Estimates, from a fitted model

# ML-estimated bulk modulus B [gigapascals]
BaCsF$_3$, 37
Ag$_4$Hf$_5$O$_{12}$ (P-3m1, trigonal), 150
RbYF$_4$, 48
Sn2CS, 50
Ba$_{0.92}$Ni$_4$Sn$_{2.8}$Sb$_{9.2}$, 78
EuGdP$_2$O$_8$, 130
Gd$_2$Ba$_{0.6}$Sr$_{0.4}$Al$_2$O$_7$, 170
ordered Si$_{0.5}$Ge$_{0.5}$S$_2$, 26